Surrogate-model predictions for real and hypothetical materials.

ML-DFT (r2SCAN) run on Ba4Ni12B3Si [No. 229] finished: interband part of Im ε(ω) at a photon energy of 1.25 eV = 28
ML-HSE06 with spin–orbit coupling run on In0.9375Ga0.0625As0.9375Sb0.0625/InAs0.3125P0.6875 on InAs(001) finished: estimated band gap of the first layer = 0.20 eV
ML-DFT (r2SCAN) run on CaNb2 [Fd-3m] finished: Debye temperature from the mean phonon frequency = 281 K
ML-r²SCAN shifted to the HSE06 gap run on Dy2MnSbO7 [No. 74] finished: long-wavelength Δn = 0.10
ML-DFT (r2SCAN) run on BeZn4S5 [No. 1] finished: vibrational free energy at 298 K = 7 meV atom⁻¹
ML-r²SCAN+rVV10 run on Li2MgB2 [No. 166] finished: modulus of elasticity in tension = 84 GPa
ML-r²SCAN with spin–orbit coupling run on KNa2IrO3 [Pmmn] finished: conduction-band spin splitting = 0 meV
ML-r²SCAN+U shifted to the HSE06 gap run on LuCrO3 [No. 2] finished: ideal solar cell efficiency η (thickness L = 0.5 μm, direct absorption) = 0 %